Machine-learning estimates, not calculations

wurtzite aluminum nitride (P6₃mc, No. 186), Fe-N pair (Feᵢ–Nᵢ) / surrogate HSE (remark: shallow levels aren't counted) / (0/+) level relative to the valence band maximum 2.43 eV
ZnSe (F-43m), Au migration by the interstitial mechanism, zinc-blende, charge +1 / estimated r²SCAN / migration barrier 0.45 eV
sinoite (disilicon dinitride oxide), P-Be pair (P_Si–Beᵢ) / surrogate HSE / E_b (> 0 is attractive) for (P_Si–Beᵢ)′′′ formed from P_Si′′′ + Beᵢ× 2.19 eV
α-aluminum oxide (R3̄c, No. 167), Fe substitutional on Al adjacent to interstitial vanadium / ML-HSE / E_b (> 0 is attractive) for (Fe_Al–vanadiumᵢ)•• formed from Fe_Al× + vanadiumᵢ•• 0.7 eV
zinc-blende ZnS (F-43m), Li on Zn's site next to a vacancy of S / ML-HSE (remark: shallow levels aren't counted) / (-/+) level relative to the valence band maximum 1.97 eV
bixbyite indium(III) oxide, Be-N pair (Be_In–N_O) / ML-HSE (remark: shallow levels aren't counted) / (-/+) level relative to the valence band maximum 2.4 eV
wurtzite gallium(III) nitride, As-Hf pair (As_N–Hf_Ga) / estimated HSE (remark: shallow levels aren't counted) / (+/2+) level relative to the valence band maximum 0.04 eV
wurtzite zinc(II) oxide (P6₃mc, No. 186), As-Ti pair (As_O–Ti_Zn) / ML-HSE / E_b (> 0 is attractive) for neutral defects 2.28 eV
α-quartz SiO2 (P3221), Sn on Si's site next to Sr on Si's site / ML-estimated HSE (remark: shallow levels aren't counted) / (+/2+) level relative to the valence band maximum 0.54 eV
MgO (Fm-3m), Al on Mg's site next to interstitial C / estimated HSE (remark: shallow levels aren't counted) / (3+/5+) level relative to the valence band maximum 1.07 eV
2H-tungsten diselenide (P6₃/mmc, No. 194), As-F pair (As_W–Fᵢ) / ML-HSE / E_b (> 0 is attractive) for (As_W–Fᵢ)′ formed from As_W× + Fᵢ′ 0.02 eV
InGaZnO4 (P2/m), B on Ga's site next to Y on Ga's site, an ordered alloy / estimated HSE / E_b (> 0 is attractive) for E_F = E_v + E_g/2 0.37 eV
3C-silicon carbide, S-Sb pair (S_C–Sb_Si) / estimated HSE / E_b (> 0 is attractive) for (S_C–Sb_Si)•• formed from S_C•• + Sb_Si• + e⁻ -0.95 eV
rutile stannic oxide, P-H pair (P_O–Hᵢ) / ML-HSE / E_b (> 0 is attractive) for (P_O–Hᵢ)•• formed from P_O• + Hᵢ• 0.06 eV
bixbyite scandia (Ia3̄, No. 206), interstitial Cu (Cuᵢ) diffusion, singly positive / estimated HSE / migration barrier 0.85 eV
zinc-blende gallium(III) phosphide, Cu-vacancy pair (Cu_Ga–V_Ga) / ML-predicted HSE / E_b (> 0 is attractive) for (Cu_Ga–V_Ga)′ formed from Cu_Ga′ + V_Ga× 0.68 eV